Crystal & Symmetry & Case & Theory & Remark & Result \\
\hline
tantalum tetratelluride (100) [P4/mcc] on a zinc oxide (10$\bar{1}$0) [P6$_{3}$mc] substrate & - & - & ML-r2SCAN+rVV10 with HSE06 band edges & this method failed a lab check & φ$_{Bn}$ 0.72 eV \\
Cs$_{3}$SbS$_{4}$ & No. 62 & - & ML-r2SCAN+rVV10 & - & κ$_{L}$ (avg., isotopically pure, 300 K, r2SCAN-BTE) 0.305 W m-1 K-1 \\
LiNbO2 & R3m & interstitial H & ML-r2SCAN with HSE06 band edges & further charges may be stable & (0/1-) acceptor level above the valence band 1.90 eV \\
Rh2Sc5N4 & I4/mmm & (001) surface & ML-RPBE & - & RPBE adsorption energy of C 2.73 eV \\